Rough figures, taken from calculations and perturbed at random.

Next is MoSe2 monolayer on a TiSe2 electrode, where approximate r2SCAN+rVV10 puts the rigid work of separation at about 0.01 J/m2.
The approximate PBE0 result for the ε(0/-1) − Ev of Ge on Al's site next to Zr on Al's site in wurtzite AlN (P63mc) is about 4.83 eV.
In the case of a Σ7 (111) twist boundary in copper with the atom at its largest-volume site removed, the segregation energy per defect from approximate r2SCAN (Ansatz, relaxing) is -0.50 eV.
For a system consisting of the In0.1875Ga0.8125As0.8125Sb0.1875/GaAs0.625Sb0.375 interface, (001) orientation, at the in-plane lattice constant of AlP0.4375Sb0.5625, the approximate HSE06 with spin–orbit coupling barrier height for holes going from In0.1875Ga0.8125As0.8125Sb0.1875 to GaAs0.625Sb0.375 is 0.11 eV.
With exchange and correlation described by approximate r2SCAN meta-GGA, the free energy of solute segregation to grain boundaries for the Cr impurity in Ni at T = 650 K is about -0.07 eV.
[approximate r2SCAN meta-GGA] The upper-bound estimate of the three-dimensional migration energy barrier for N_{i} migration in ordered ferroelectric HfZrO4 (No. 7, -3 charge state) is 2.0 eV.
